Surrogate-model predictions

surrogate HSE06 predicts that Se on the As sublattice as a nearest neighbour of Sb occupying one B site in zinc-blende BAs (remark: shallow levels aren't counted) has an energy of the +1/-1 transition above the valence band top of 1.69 eV.
ML-estimated HSE06 gives Ca on Ga's site next to Na on Zn's site in InGaZnO4 in P2/m (an ordered alloy) (remark: shallow levels aren't counted) a transition level above valence band (0/-1) of 0.59 eV.
surrogate HSE06 gives substitutional Na on the Zr site with Al on the Zr sublattice as its nearest neighbour in monoclinic ZrO2 (remark: shallow levels aren't counted) a thermodynamic -1/-2 level above the valence band of 1.2 eV.
surrogate HSE06 predicts that Fe substituting for Si with Al substituting for Si as its nearest neighbour in α-quartz SiO2 in P3221 (remark: shallow levels aren't counted) has a +1/0 thermodynamic level (from VBM) of 0.51 eV.
estimated HSE06 predicts that the Cd_Si-Fe_i complex in silicon (remark: shallow levels aren't counted) has a +1/0 level relative to the VBM of 0.24 eV.
surrogate HSE06 gives a single Te atom replacing O directly beside a single W atom replacing Hf in monoclinic HfO2 (remark: shallow levels aren't counted) a ε(+6/+4) − E_V of 0.94 eV.
estimated HSE06 gives Al on La's site next to In on La's site in hexagonal La2O3 (remark: shallow levels aren't counted) a ε(+1/0) referenced to the valence band edge of 0.66 eV.
ML-predicted HSE06 predicts that As on Ge's site next to interstitial Ge in diamond-cubic Ge (remark: shallow levels aren't counted) has a ε(+1/0) − E_V of 0.62 eV.
estimated HSE06 gives the nearest-neighbour configuration of the Li_Al substitutional defect and the C-on-O substitution in α-Al2O3 (remark: shallow levels aren't counted) a position of the +5/+4 level above the VBM of 0.39 eV.
ML-estimated HSE06 gives a nearest-neighbor pair of a Na atom at an interstitial site and Mn substituting for Al in wurtzite AlN in P63mc (remark: shallow levels aren't counted) a thermodynamic charge transition level (+1/0) from the valence band of 1.71 eV.
ML-estimated HSE06 predicts that Al on Ce's site next to Ba on Ce's site in fluorite CeO2 (remark: shallow levels aren't counted) has a 0/-1 ionization level above the VBM of 0.93 eV.
ML-HSE06 gives one Pd atom in place of a host Ge atom next to As substituting for Si in zinc-blende SiGe (an ordered alloy) (remark: shallow levels aren't counted) an energy of the +1/0 transition above the valence band top of 0.27 eV.
ML-predicted HSE06 gives a complex of a single Cu atom replacing Sn and a single Cu atom replacing Sn at nearest-neighbour separation in α-SnO (remark: shallow levels aren't counted) a -1/-2 ionization level above the VBM of 0.6 eV.
ML-HSE06 predicts that Si at a W site beside a Cu_W substitution in 2H-WSe2 (remark: shallow levels aren't counted) has a -1/-2 level, VBM-referenced of 0.73 eV.
ML-HSE06 predicts that the 1NN complex of a single N interstitial with As at a site normally held by F in fluorite CaF2 (remark: shallow levels aren't counted) has a thermodynamic +3/+2 level above the valence band of 2.99 eV.
surrogate HSE06 predicts that the Na_Mo substitutional defect paired with the Na interstitial at nearest-neighbour distance in 2H-MoS2 in P63/mmc (remark: shallow levels aren't counted) has a transition level above valence band (0/-1) of 0.36 eV.